Within ML-DFT (r2SCAN), GaNd₂Ni₂ [Immm, no. 71] (remark: 4f levels left out) is found to have an estimated band gap of 0.00 eV.

Ir₃Mo₁₁Sc₂Ta₅Ti [C2, no. 5] was studied in ML-hybrid DFT (HSE06), where its estimated band gap equals 0.00 eV.

Within ML-r2SCAN+rVV10 with HSE06 band edges, Fm-3m LaMg3(111) on R3m InGaZnO4(11-20) (remark: this method failed a lab check) is found to have a Schottky barrier Φn of -0.22 eV.

Within ML-r2SCAN+rVV10, MoO2H2 [Fmm2] is found to have an estimated band gap of 1.68 eV.

HfNi6Si4 [P-6m2] was studied in ML-DFT (r2SCAN), where its estimated band gap equals 0.00 eV.

Within ML-hybrid DFT (HSE06), CuKLu₂S₄ [Cmcm, no. 63] is found to have a high-frequency dielectric constant ε∞ of 5.43.

LaSc2Co2 [I4mm] was studied in ML-DFT (r2SCAN), where its estimated band gap equals 0.00 eV.

Within ML-DFT (r2SCAN), Nb₂PdYb (102) [P4/nmm, no. 129] is found to have a surface energy per unit area of 1.59 J/m^2.

Within ML-DFT (r2SCAN), N₄ScTi₄ [I4/m, no. 87] is found to have a shear elastic modulus of 150 GPa.

Within ML-r2SCAN+rVV10 with HSE06 band edges, monolayer PtSe2 on NiTe2 (remark: this method failed a lab check) is found to have a Schottky barrier Φn of 0.68 eV.

Within ML-DFT (r2SCAN), the (101) surface of (CH8N5)(C4N5) [P21] is found to have a surface energy per unit area of 0.09 J/m^2.

Within ML-HSE06 + SOC, Hg0.375Mg0.625S0.8125Te0.1875/InAs0.125P0.875 on InP(001) (remark: this method failed a lab check) is found to have a CBO (InAs₀.₁₂₅P₀.₈₇₅ − Hg₀.₃₇₅Mg₀.₆₂₅S₀.₈₁₂₅Te₀.₁₈₇₅) of 0.02 eV.

Within ML-DFT (r2SCAN), H₉KNaRe [Pnma, no. 62] (at a temperature of 300 K) is found to have an isotope-pure lattice thermal conductivity (LTC) of 1.56 W m-1 K-1.

Within ML-DFT (r2SCAN), Ba₄Ir₂LaO₁₂Y [Cm, no. 8] is found to have an estimated band gap of 0.03 eV.

S-site Br (BrS) in Ca₂PdS₁₃Si₅ [C2/m, no. 12] was studied in ML-hybrid DFT (HSE06) (remark: further charges may be stable), where its (0/-1) defect level above the top of the valence band equals 2.23 eV.

a-Si₀.₆₅Zn₀.₃₅O₁.₁₅₉N₀.₃₂₇ was studied in ML-DFT (r2SCAN) (remark: a learned potential made the glass), where its static relative permittivity εr equals 7.29.